Estimates for ideal, clean interfaces

Q: What does surrogate r2SCAN+rVV10 give for GaAs (111)A (F-43m) grown on NaHoS2 (0001) (R-3m)?
A: The work of interfacial separation is 0.6 J/m².

Q: What does surrogate r2SCAN+rVV10 give for FeB (001) (Pnma) grown on Al2O3 (100) (C2/m) (remark: this method failed a lab check: work of separation)?
A: The work of interfacial separation is 0.93 J/m².

Task: estimate the surrogate r2SCAN+rVV10 result for CuAu(101) on YVO4(100) (zircon structure) (remark: this method failed a lab check: a work of adhesion's change between two substrates).
Answer: work of separation (WoS) 0.68 J/m²

Q: What does surrogate r2SCAN+rVV10 give for Mo3Ga (100) (Pm-3n) grown on HfO2 (100) (Pca21) (remark: this method failed a lab check: work of separation)?
A: The work of interfacial separation is 2.07 J/m².